{"formula": "BNbO₄", "sg": "C2/m", "case": "migration of the O vacancy, ion charge: -2, path: the easiest", "xc": "ML-r2SCAN on a learned potential's paths", "migration energy [eV]": 1.0}
{"formula": "LuCoGa5", "sg": "P4/mmm", "xc": "ML-r²SCAN", "formation energy per atom [eV/atom]": -0.4}
{"formula": "ScVO4", "sg": "Cmcm", "case": "(011) surface, from the bulk band edges", "xc": "ML-HSE", "IP [eV]": 9.3}
{"formula": "O4H6AuClSi2", "sg": "P-1", "xc": "ML-r2SCAN+rVV10", "formation energy per atom [eV/atom]": -1.3}
{"formula": "Ca₅Ir₁₄B₁₀(011) slab", "sg": "Fmmm", "xc": "ML-r²SCAN", "γ_surf [J m⁻²]": 2.1}
{"formula": "Cu₂₃CrO₂₄", "sg": "P-1", "xc": "ML-HSE", "predicted band gap Eg [eV]": 1.9}
{"formula": "Ca₃Sc₇Sn₂Ge₇Au₇", "sg": "Cm", "case": "V_{Au}", "xc": "ML-r2SCAN with HSE06 band edges", "remark": "further charges may be stable", "(-1/0) CTL above the VBM [eV]": 0.0}
{"formula": "KNd(SO₄)₂", "sg": "P-1", "xc": "ML-r²SCAN", "remark": "without LO-TO splitting", "highest-frequency Γ mode without LO–TO splitting [1/cm]": 1235}